Estimates only: a machine-learned model predicted what each named method would give, and no value below is a calculation or measurement. Some random noise has been added.

Within ML-predicted hybrid DFT (HSE06), the complex binding energy (energy cost of separating the pair) for neutral pair from neutral constituents for the complex formed by a Te dopant on a F site and a Ta dopant on a Ca site in fluorite CaF2 comes to 6.6 eV.
The ML-predicted hybrid DFT (HSE06) functional places the defect-pair binding energy (all species neutral, positive for attraction) for N at a site normally held by Se and Sb occupying one W site in adjacent positions in the 1L WSe2 lattice at 1.0 eV.
Applied to one Cr atom adsorbed on the sheet next to the C_S substitutional defect in 1L WS2 (remark: all defects neutral), ML-predicted hybrid DFT (HSE06) gives the pairwise binding energy as about 3.36 eV.
Based on ML-predicted hybrid DFT (HSE06), the E_bind (energy cost of separating the pair) for neutral pair from neutral constituents for a S_Se-Moᵢ pair in ZnSe is estimated at 0.47 eV.
Checked the ML-predicted hybrid DFT (HSE06) binding energy (positive if they attract) (between neutral defects) for a pair made of Nb replacing Y and a Zr interstitial defect (Nb_Y–Zr_i) in cubic Y2O3 and got about 1.63 eV.
The ML-predicted hybrid DFT (HSE06) pairing energy (positive if bound) for neutral pair from neutral constituents for a pair made of a Co interstitial defect and As-site F (Co(i)–F(As)) in zinc blende AlAs (F-43m) is 2.1 eV.
With the ML-predicted hybrid DFT (HSE06) functional, the pairing energy (neutral pair from neutral constituents, positive means attraction) for Ta on Zr's site next to Te on O's site in monoclinic ZrO2 (P21/c) works out to -0.25 eV.
For one Bi atom in place of a host Se atom immediately neighbouring an extra Al atom on the monolayer in 1L MoSe2, the defect-pair binding energy (all species neutral, positive for attraction) at the ML-predicted hybrid DFT (HSE06) level of theory is 1.30 eV.
The value we adopt for the ML-predicted hybrid DFT (HSE06) pair binding energy (energy released on pairing) for neutral pair from neutral constituents of Re on Cu's site next to interstitial F in Cu2O (Pn-3m) is about 2.2 eV.
The entry for the (Sb_Sc–C_O) defect complex in cubic scandium oxide records the ML-predicted hybrid DFT (HSE06) pair binding energy (neutral pair from neutral constituents, positive = bound) as 5.43 eV.
As for As on O's site next to F on O's site in cubic Y2O3 (Ia-3), the binding energy for neutral defects (> 0 is attractive) with ML-predicted hybrid DFT (HSE06) comes out at 3.22 eV.
This section concerns a ruthenium substitutional on molybdenum next to a gold interstitial in molybdenite (moly disulfide) (P63/mmc, #194), whose binding energy of the complex (> 0 is attractive) for neutral pair from neutral constituents in ML-predicted hybrid DFT (HSE06) is 0.8 eV.
ML-predicted hybrid DFT (HSE06) predicts the Eb (energy released on pairing) for neutral defects for Hfᵢ–Cuᵢ in cubic gallium(III) arsenide to be 0.49 eV.
For the P–Te complex (PN–TeN) in wurtzite aluminum nitride, the binding energy (positive if they attract) (between neutral defects) expected from ML-predicted hybrid DFT (HSE06) is 1.0 eV.
The ML-predicted hybrid DFT (HSE06) binding energy (positive if they attract) (between neutral defects) for a nearest-neighbor H_P–La_In pair in ZB InP is 1.42 eV.
If you need the binding energy (positive if they attract) (between neutral defects) for Cd on the Sc site complexed with an O vacancy in cubic scandium oxide, ML-predicted hybrid DFT (HSE06) gives 4.4 eV.
